# Learned estimates of DFT results for known or invented materials (not calculations)

- LaSc4Ga9TcPd4 (space group I4/mmm): ML-r2SCAN ratio of absorption cross-section to particle volume for a small sphere suspended in water at wavelengths of 400 to 700 nm 14.6 μm²/μm³
- CaAgZn10 (space group Pmmm): ML-r2SCAN ratio of absorption cross-section to particle volume for a small sphere suspended in water at wavelengths of 400 to 700 nm 11.0 μm²/μm³